W [Pm-3n, No. 223], molybdenum dissolved at low concentration
functional: ML-r2SCAN
solution energy E_sol (elemental solute reference): 0.04 eV